{"formula": "As2Ge3S8", "sg": "P21", "xc": "ML-r2SCAN", "static dielectric constant": 8.5}
{"formula": "Mo3LuO8", "sg": "#1", "xc": "ML-r²SCAN+U and HSE06", "static dielectric constant": 18.9}
{"formula": "cadmium(II) selenide", "sg": "#154", "xc": "ML-r²SCAN and r²SCAN+rVV10", "static dielectric constant": 18.1}
{"formula": "ZnGeS3", "sg": "#148", "xc": "ML-r2SCAN", "static dielectric constant": 15.4}
{"formula": "In3AsTe2S", "sg": "Cm", "xc": "ML-r²SCAN and r²SCAN+rVV10", "static dielectric constant": 13.1}
{"formula": "ReO3-type ferric fluoride", "sg": "#221", "xc": "ML-r²SCAN+U and HSE06", "static dielectric constant": 7.8}
{"formula": "IrCa4O6", "sg": "#167", "xc": "ML-PBEsol+U", "static dielectric constant": 18.0}
{"formula": "VYI5", "sg": "#13", "xc": "ML-r²SCAN+U+rVV10 and HSE06", "static dielectric constant": 6.11}
{"formula": "Ca3Y2Lu3I3O22", "sg": "Ibam", "xc": "ML-r2SCAN", "static dielectric constant": 14.6}
{"formula": "C5H5Br2N", "sg": "#9", "xc": "ML-r²SCAN and r²SCAN+rVV10", "static dielectric constant": 4.41}
{"formula": "Sr10Cr4O25P2", "sg": "#1", "xc": "ML-PBEsol+U", "static dielectric constant": 14.6}
{"formula": "Ca2CuSi4Bi2S10O5", "sg": "#2", "xc": "ML-r²SCAN and HSE06", "static dielectric constant": 14.9}